Properties predicted by machine learning.

CaLa2O6Sn in P2_1/c, #14 by ML-DFT-HSE06 => predicted band gap 5.9 eV
TiNb2Ir9 in P4/mmm by ML-DFT-r2SCAN => plasma frequency 5.3 eV
Ir2MgSn2(0001) in P-3m1, #164 by ML-DFT-r2SCAN => surface energy 1.0 J/m²
GeO2Zr in P2/c, #13 by ML-DFT-HSE06 => predicted band gap 0.0 eV
BBi in Cmme, #67 by ML-DFT-r2SCAN => shear modulus 19 GPa
gold (001)/Ta-terminated 211 MAX-structured Ta2AlC (0001) by ML-r2SCAN+rVV10 (remark: this method failed a lab check) => work of separation 4.4 J/m²
HfS4Ti in P2/m, #10 by ML-r2SCAN+rVV10 => hole mass 0.5 m_e
P63/mmc NiAs(10-11) on Amm2 BaTiO3(010) by ML-r2SCAN+rVV10 with HSE06 band edges (remark: this method failed a lab check) => electron barrier 0.3 eV
Nb2NiRuSn2 in I-42d, #122, vanadium-on-tin substitution by ML-DD-RSH-CAM (remark: further charges may be stable) => transition level above valence band (0/-1) 0.3 eV
GaO4Ta in P2/c, #13, hydrogen at an interstitial site (H_i) by an ML model of the study of a defect (r2SCAN, against HSE06's band edges, with one trapped carrier's self-interaction removed) (remark: further charges may be stable) => defect's formation energy in mid-gap, under the growth that favours it 0.1 eV
Al2Zn(0001) in P-3m1, #164 by ML-DFT-r2SCAN => work function 4.2 eV
In4Mg5Pd6Sc2 in Cm, #8 by ML-DFT-r2SCAN => predicted band gap 0.0 eV